Task: estimate the ML-r²SCAN+rVV10 result for TiCrGeP (space group Pmm2, #25).
Answer: lowest energy among non-FM spin configurations, referenced to FM -52 meV per magnetic atom

Q: What does ML-DFT-r2SCAN give for Cu3HfO5 (space group P2/c, #13)?
A: The lowest energy among non-FM spin configurations, referenced to FM is -48 meV per magnetic atom.

Task: estimate the ML-DFT-r2SCAN result for Sr3FeSb3 (space group P21/c, #14).
Answer: lowest energy among non-FM spin configurations, referenced to FM -83 meV per magnetic atom

Task: estimate the ML-DFT-r2SCAN result for MgCo4B4 (space group P42/nmc, #137).
Answer: lowest energy among non-FM spin configurations, referenced to FM -3 meV per magnetic atom

Q: What does ML-r²SCAN+U give for AgCr5Ge5BO18 (space group P1)?
A: The lowest energy among non-FM spin configurations, referenced to FM is -11 meV per magnetic atom.

Q: What does ML-DFT-r2SCAN give for LiMg11Ti8V4N24 (space group Cm, #8)?
A: The lowest energy among non-FM spin configurations, referenced to FM is -2 meV per magnetic atom.

Q: What does ML-r²SCAN+U give for Ca2CuAlO5 (space group Cmm2, #35)?
A: The lowest energy among non-FM spin configurations, referenced to FM is -26 meV per magnetic atom.

Task: estimate the ML-r²SCAN+rVV10 result for FeCoAs3P (space group P-1, #2).
Answer: lowest energy among non-FM spin configurations, referenced to FM -8 meV per magnetic atom